Rough figures, taken from calculations and perturbed at random.

When Tc dissolved in Co (hcp) at 400 K is treated with approximate r2SCAN, the segregation energy at the most favourable site is about -0.16 eV.
System: nickel containing dissolved calcium at 550 kelvin; functional: approximate r2SCAN; segregation energy at the most favourable site: about -1.94 eV.
Approximate r2SCAN puts the segregation energy at the most favourable site for Si in Ni at 750 K at about -0.39 eV.
Within approximate r2SCAN, the segregation energy at the most favourable site for platinum containing dissolved rhenium at 500 kelvin comes to about -0.01 eV.
When molybdenum containing dissolved carbon at 500 kelvin is treated with approximate r2SCAN, the segregation energy at the most favourable site is about -2.9 eV.
Next is cobalt containing dissolved indium at 800 kelvin, where approximate r2SCAN puts the segregation energy at the most favourable site at -1.33 eV.
For Bi in W at 600 K, approximate r2SCAN gives the segregation energy at the most favourable site as -2.9 eV.
The entry for Cu in Ni at 600 K records the approximate r2SCAN segregation energy at the most favourable site as -0.04 eV.
For copper containing dissolved iodine at 800 kelvin, we find the approximate r2SCAN segregation energy at the most favourable site to be about -1.44 eV.
